## Hf6Ti9Zn14Cu6N2 (I-42m, no. 121)
ML-r2SCAN results
B0: 135 GPa

## RePd2Sn2 (I4/mmm, no. 139), (001) slab
ML-r2SCAN results
surface energy: 0.74 J/m2

## interface of Sr0.5Pb0.5ZrO3 with AgSbO3 on Sr0.5Pb0.5SnO3(001)
an ML model of a dielectric-dependent hybrid+SOC results
remark: this method failed a lab check
valence band offset of Sr0.5Pb0.5ZrO3 with respect to AgSbO3: 0.25 eV

## NbRh/SiGe (100)
ML-r2SCAN with HSE06 band edges results
remark: this method failed a lab check
Ec − EF at the interface: 0.67 eV

## Ba2(OH)2ICl (P3m1)
ML-r2SCAN results
E_form: -2.20 eV atom⁻¹

## YAg6Si2 (P4/mmm)
ML-r2SCAN results
shear modulus G: 33.8 GPa

## Cs2AuBi (Cc)
ML-PBEsol results
shear modulus G: 5.0 GPa

## BCu4Ag (F-43m, no. 216), (110) slab
an ML model of the study of adsorption in HSE06 (starting from r2SCAN's structures) results
adsorption energy E_ads of S at the HSE06 level: -1.78 eV

## single-layer PdS2 on a ZrC (100) electrode
ML-r2SCAN+rVV10 results
unrelaxed interfacial cleavage energy: 0.81 J/m2

## a-Ga18Sb12Te70 (at.%)
ML-r2SCAN with HSE06's shift results
remark: a learned potential made the glass; this method failed a lab check
predicted Tauc optical gap: 0.69 eV

## Bi4(P2Se6)3 (P-1, no. 2), Sb at the Se position, defect formation energy minimized over growth conditions
ML-r2SCAN+rVV10 with HSE06 band edges results
remark: further charges may be stable
defect formation energy E^f for a mid-gap Fermi level: 1.31 eV

## MnCoPtSn (P4/nmm, no. 129)
ML-r2SCAN results
remark: without LO-TO splitting
highest phonon wavenumber at q = 0 (without LO–TO splitting): 225 1/cm

## V (110)/rutile-type ZnF2 (100) interface
ML-r2SCAN+rVV10 with HSE06 band edges results
Ec − EF at the interface: 1.25 eV

## Y3AsSe2 (Immm)
ML-r2SCAN results
shear modulus G: 48.4 GPa

## Ca3GeS4 (Fmm2, no. 42)
ML-HSE06 results
predicted VBM–CBM gap: 1.98 eV

## Li6Ho(AlO3)3 (P2_1/c, no. 14), Ho on the Li site, defect formation energy minimized over growth conditions
ML-r2SCAN with HSE06 band edges results
remark: further charges may be stable
defect formation energy E^f for a mid-gap Fermi level: -0.52 eV

## CaPdIn (P-62m), (10-10) surface
ML-r2SCAN+rVV10 results
surface energy: 1.10 J/m2

## PaHSe2 (R3m)
ML-r2SCAN results
B0: 31.0 GPa

## Gd6Mg6Be2Ge4O25 (C2/m)
ML-r2SCAN results
CBM effective mass: 1.06 m_e

## interface of AlGaSb (Al fraction 0.4375) with In0.75Al0.0625Ga0.1875As on GaSb(001)
ML-HSE06+SOC results
remark: this method failed a lab check
valence band offset of Al0.4375Ga0.5625Sb with respect to In0.75Al0.0625Ga0.1875As: 0.34 eV

## Pt3F4 (P63/m)
ML-r2SCAN results
B0: 58 GPa

## monoclinic MoO2 (10-1)/ZnAl2Se4 (001)
ML-r2SCAN+rVV10 with HSE06 band edges results
remark: this method failed a lab check
Ec − EF at the interface: 2.40 eV

## In0.4375Al0.125Ga0.4375P/In0.1875Al0.8125As0.9375P0.0625 on Al0.8125Ga0.1875As(001)
ML-HSE06+SOC results
remark: this method failed a lab check
conduction band offset of In0.1875Al0.8125As0.9375P0.0625 with respect to In0.4375Al0.125Ga0.4375P: -0.08 eV

## single-layer PtTe2 on a VS2 electrode
ML-r2SCAN+rVV10 results
unrelaxed interfacial cleavage energy: 0.34 J/m2